According to ML-DFT-r2SCAN, CaGd2O4 (Pnma) (at T = 300 K) has a median phonon lifetime (heat-carrying modes) of 3.3 ps.

According to ML-DFT-r2SCAN, Ca2LaO2(AsO4) (Cmc2_1) (at T = 300 K) has a median phonon lifetime (heat-carrying modes) of 5 ps.

According to ML-DFT-r2SCAN, Y2Hf2O5S2 (I4/mmm) (at T = 300 K) has a median phonon lifetime (heat-carrying modes) of 16 ps.

According to ML-r2SCAN+U+rVV10, Ga2O5 (Pmmn) (at 300 K) has a median phonon lifetime (heat-carrying modes) of 6 ps.

According to ML-DFT-r2SCAN, Th3P4-type Th3As4 (at T = 300 K) has a median phonon lifetime (heat-carrying modes) of 14 ps.

At the ML-DFT-r2SCAN level, Be3Ge2O7 (P2_1) (at T = 300 K) shows a median phonon lifetime (heat-carrying modes) of 38 ps.

At the ML-DFT-r2SCAN level, Ca2NH (Pnma) (at T = 300 K) shows a median phonon lifetime (heat-carrying modes) of 8 ps.

At the ML-DFT-r2SCAN level, C16H12K2O6 (P1) (at T = 300 K) shows a median phonon lifetime (heat-carrying modes) of 3.8 ps.

According to ML-r2SCAN+rVV10, CuMg2InSe4 (I-4) (at 300 K) has a median phonon lifetime (heat-carrying modes) of 58 ps.

According to ML-r2SCAN+rVV10, BaFe2O3 (Pm) (at T = 300 K) has a median phonon lifetime (heat-carrying modes) of 5 ps.

At the ML-DFT-r2SCAN level, Fr3Ga2MoAsO10 (Pca21) (at 300 K) shows a median phonon lifetime (heat-carrying modes) of 3.4 ps.

According to ML-DFT-r2SCAN, RbSc3Be3ZnF18 (C2/c) (at T = 300 K) has a median phonon lifetime (heat-carrying modes) of 2.7 ps.

According to ML-DFT-r2SCAN, ReAlSi (Fdd2) (at 300 K) has a median phonon lifetime (heat-carrying modes) of 18 ps.

At the ML-DFT-r2SCAN level, Ca3AlAs3 (Pnma) (at T = 300 K) shows a median phonon lifetime (heat-carrying modes) of 7 ps.

According to ML-DFT-r2SCAN, Cu2ZnHfS4 (I-42m) (at T = 300 K) has a median phonon lifetime (heat-carrying modes) of 32 ps.

At the ML-DFT-r2SCAN level, LiGaZrS4 (Imma) (at 300 K) shows a median phonon lifetime (heat-carrying modes) of 17 ps.

At the ML-DFT-r2SCAN level, CaH2As2O7 (I422) (at T = 300 K) shows a median phonon lifetime (heat-carrying modes) of 5 ps.

At the ML-DFT-r2SCAN level, GeO (P2_1/c) (at T = 300 K) shows a median phonon lifetime (heat-carrying modes) of 15 ps.

According to ML-r2SCAN+U, CuHf2(PS4)2 (P-1) (at T = 300 K) has a median phonon lifetime (heat-carrying modes) of 18 ps.

At the ML-DFT-r2SCAN level, ScAl2N3 (P2_12_12) (at T = 300 K) shows a median phonon lifetime (heat-carrying modes) of 23 ps.

At the ML-DFT-r2SCAN level, Y2HgSe4 (Fd-3m) (at 300 K) shows a median phonon lifetime (heat-carrying modes) of 13 ps.

According to ML-DFT-r2SCAN, RbNbTeO6 (Imma) (at T = 300 K) has a median phonon lifetime (heat-carrying modes) of 1.5 ps.

According to ML-DFT-r2SCAN, Bi3BO3N2 (Pnma) (at T = 300 K) has a median phonon lifetime (heat-carrying modes) of 7 ps.

According to ML-r2SCAN+U, Fe(VO4)F (C2/c) (at T = 300 K) has a median phonon lifetime (heat-carrying modes) of 3.1 ps.

According to ML-DFT-r2SCAN, SrPdTe (P6_3/mmc) (at T = 300 K) has a median phonon lifetime (heat-carrying modes) of 6 ps.

At the ML-DFT-r2SCAN level, Sc2GaMoN5 (C2/m) (at 300 K) shows a median phonon lifetime (heat-carrying modes) of 12 ps.

At the ML-DFT-r2SCAN level, RbLi4TiPSe10 (I-42m) (at 300 K) shows a median phonon lifetime (heat-carrying modes) of 5 ps.

According to ML-r2SCAN+U, VCo3HgB7ClO16 (P-1) (at 300 K) has a median phonon lifetime (heat-carrying modes) of 3.9 ps.

At the ML-DFT-r2SCAN level, Ca2GaNbO6 (Amm2) (at T = 300 K) shows a median phonon lifetime (heat-carrying modes) of 4.1 ps.

At the ML-r2SCAN+rVV10 level, Ga2Se5 (Cmc2_1) (at T = 300 K) shows a median phonon lifetime (heat-carrying modes) of 14 ps.

According to ML-DFT-r2SCAN, SrTiZr3O9 (P-6c2) (at 300 K) has a median phonon lifetime (heat-carrying modes) of 4.0 ps.

According to ML-DFT-r2SCAN, Sr6YRh(BO3)6 (R-3) (at T = 300 K) has a median phonon lifetime (heat-carrying modes) of 7 ps.